Estimates, from a fitted model

Bear in mind that RbP has an ML-estimated elastic constant C12 of 17.3 gigapascals. Bear in mind that Y₃AlMoO₇ has an ML-estimated elastic constant C12 of 106 gigapascals. Bear in mind that KBSe₂ has an ML-estimated elastic constant C12 of 9.1 gigapascals. Bear in mind that La₄Sm₆WO₁₈ has an ML-estimated elastic constant C12 of 87 gigapascals. Bear in mind that Sc₂V₂PrAsO₁₂ has an ML-estimated elastic constant C12 of 75 gigapascals. Bear in mind that Hg₁.₈As₀.₂ has an ML-estimated elastic constant C12 of 40.0 gigapascals. Bear in mind that CuF has an ML-estimated elastic constant C12 of 72 gigapascals.